Surrogate-model predictions

Compound	Symmetry	Case	Method	Remark	Trap level Et − Ev (+1/+2) [eV]
wurtzite GaN	P63mc	P on Ga's site next to a vacancy of Ga	ML-estimated HSE06 hybrid DFT	shallow levels aren't counted	0.46